formula; symmetry; method; remark; result
CMgTm2; R-3m; ML-r2SCAN meta-GGA; -; formation energy -0.37 eV per atom
interface of SrGe0.75Hf0.25O3 with Ba0.5Pb0.5Hf0.25Sn0.75O3 on a (001) PrScO3 substrate; -; an ML model of a dielectric-dependent hybrid with spin–orbit coupling; this method failed a lab check; electron barrier from the first layer into the second 0.26 eV
NbSi2 on c-BN(001); -; ML-r2SCAN meta-GGA; -; interface energy 4.27 J/m²
Al–Ti–Te–O glass (19 at.% Al, 9.5 at.% Ti, 8 at.% Te and 63.5 at.% O); -; ML-r2SCAN with HSE06's shift; "a learned potential made the glass; this method failed a lab check"; estimated Tauc gap 4.02 eV